# Machine-learning estimates for real and hypothetical materials (not simulated directly)

Compound & Space group & Method & R at λ = 633 nm [%] \\
\hline
Zn8HfYSiH & Cmmm & ML-r²SCAN & 57 \\
Fe3Sb2S2 & R-3m & ML-r²SCAN & 49 \\
Sn2Rh3Nb2 & C2/m & ML-r²SCAN & 54 \\
Ba5Ga5In & P63/m & ML-r²SCAN & 52 \\